Read every value below as a machine-learned estimate of what the stated method would give, not as a calculation or measurement. Some random noise has been added.

The table lists the estimated HSE06 defect-pair binding energy for polar orthorhombic HfO2 with substitutional Ag on the Hf site sitting right next to B at a site normally held by Hf (remark: all defects neutral) as about 0.7 eV.
Using estimated r2SCAN+rVV10, we find that the separation energy per unit area (after relaxation, impurity kept on the side that minimizes the energy) for an interface holding 13.5 atoms of Si per square nanometre between TiN(001) and Al-ended 211 MAX-type Ti2AlC(0001) (remark: this method has passed no lab check, and failed one on pairs that react) is 1.3 J/m².
The estimated r2SCAN value of the dopant segregation energy (positive if the dopant prefers the semiconductor interior to every interface site) for an interface between NiP3 and Si(110) containing interstitial Li (remark: an idealized interface) is -0.7 eV.
Using estimated r2SCAN, we find that the relaxed work of separation (impurity left on the energetically preferred surface) for Sn(100) in contact with zircon-type ZrSiO4(101) across an interface containing 1 ML of Al (remark: not checked against measurements) is 0.9 J/m2.
According to estimated r2SCAN, the solute segregation energy (energy with the dopant at its preferred interface site less that with it in the semiconductor) for the Ga_Ge substitutional defect in the interfacial region of TiNiGa/Ge(110) (remark: an idealized interface) equals -0.6 eV.
Result for an interstitial Au atom adjacent to one H atom in an interstitial position in monoclinic ZrO2, estimated HSE06 level, complex binding energy (sum of the two neutral formation energies minus that of the neutral pair): 2.48 eV.
The estimated HSE06 functional places the pair binding strength (energy by which the neutral pair lies below its separate neutral constituents) for one Sc atom in an interstitial position directly beside P substituting for S in bulk 2H-MoS2 at 1.90 eV.
According to estimated HSE06, the pair binding energy (neutral charge states, negative if unbound) for SiGe with Ta at a site normally held by Si sitting right next to the Pd_Si substitutional defect equals 2.3 eV.
The entry for the 1NN complex of substitutional Se on the Si site with a single H interstitial in SiGe, ordered as zinc blende (the real alloy is random) records the estimated HSE06 binding energy (neutral pair relative to its separate neutral parts, positive if bound) as 1.3 eV.
Applied to an extra O atom between lattice sites at the plane of contact between amorphous ErLaO3 and Si(001) (remark: an idealized interface; a learned potential made the glass), estimated r2SCAN gives the segregation energy (final minus initial energy as the dopant leaves the semiconductor interior for the best interface site) as -1.2 eV.
Turning to Ge (Fd-3m) with Au at a site normally held by Ge sitting right next to Ni on the Ge sublattice, the estimated HSE06 pair binding energy (energy of the isolated neutral defects minus that of the neutral pair) amounts to about 0.3 eV.
Based on estimated r2SCAN, the relaxed interfacial work of separation for Rh(001)/zircon-type ScPO4(100) with C at a coverage of 0.12 ML between film and substrate (remark: not checked against measurements) is estimated at 0.56 J/m².
For the segregation energy for an extra Cl atom between lattice sites at an interface site in the Nb5Si3/Ge(111) stack (remark: an idealized interface), the estimated r2SCAN value is about -2.8 eV.
We consider the TaPd2 (relaxed from COD 1523675)/Ge(110) interface with the C-on-Ge substitution (remark: an idealized interface), for which the estimated r2SCAN bulk-to-interface transfer energy (dopant energy at the best interface site minus that in the semiconductor) is about -0.1 eV.
In the estimated HSE06 description of the B vacancy next to the Al-on-B substitution in BAs, the pair binding strength (energy by which the neutral pair lies below its separate neutral constituents) is about 1.67 eV.
In the case of a single Zn vacancy in zinc-blende ZnSe after capturing the Mo interstitial (remark: all defects neutral), the pairwise binding energy from estimated HSE06 is 4.7 eV.
The estimated HSE06 functional places the complex binding energy (sum of the two neutral formation energies minus that of the neutral pair) for the first-neighbour pair formed by the Nb_i defect and N on the O sublattice in fluorite CeO2 at about 2.2 eV.
The estimated r2SCAN functional places the dopant segregation energy (best interface site relative to the semiconductor interior, negative if the interface is preferred) for a single Ag interstitial placed at the amorphous SnO2-on-Si(001) interface (remark: an idealized interface; a learned potential made the glass) at -1.8 eV.
